Estimated by a model fitted to DFT

Q: What does estimated r²SCAN+rVV10 give for tetragonal BaZrN2(001)/rhombohedral Ba2NF(10-14)?
A: The work of separation is 1.03 J/m².

Q: What does estimated r²SCAN+rVV10 give for a K(110) coating on Na2O(111) (remark: this method failed a lab check: a work of adhesion's change between two substrates)?
A: The work of separation is 0.23 J/m².

Task: estimate the estimated r²SCAN+rVV10 result for L10 NbIr(100)/α-Pt2Si(101).
Answer: work of separation 3.7 J/m²

Task: estimate the estimated r²SCAN+rVV10 result for tetragonal Co2B(101)/bcc Cr(100).
Answer: work of separation 3.95 J/m²

Q: What does estimated r²SCAN+rVV10 give for cubic RuAl(111)/hexagonal GaS(0001) (remark: this method failed a lab check: work of separation)?
A: The work of separation is 1.31 J/m².

Q: What does estimated r²SCAN+rVV10 give for η′-Cu6Sn5(100)/cubic KZnF3(110) (remark: this method failed a lab check: work of separation)?
A: The work of separation is 0.5 J/m².

Q: What does estimated r²SCAN+rVV10 give for rhombohedral AlF3(10-14)/cubic AgCl(110)?
A: The work of separation is 0.63 J/m².

Q: What does estimated r²SCAN+rVV10 give for η′-Cu6Sn5(100)/cubic YPt3(110)?
A: The work of separation is 3.26 J/m².